Formula  Space group  Functional  Remark  Result
SrRu2Te5  I4/mcm  ML-r2SCAN  -  mean imaginary part of the interband dielectric function from 800 to 2500 nm 16
Ba4Y2Cu5PdS14  Fmmm  ML-r²SCAN+U  -  v$_F$,rms 2.0 ×10⁵ m/s
Ba$_{26.8}$Zr$_{10.4}$La$_{6.1}$O$_{56.7}$ glass  -  ML-r²SCAN+rVV10  a learned potential made the glass  average cation CN 6.0
La$_3$IrHf$_4$  No. 12  ML-r2SCAN  -  stiffness matrix element C$_{33}$ 97 GPa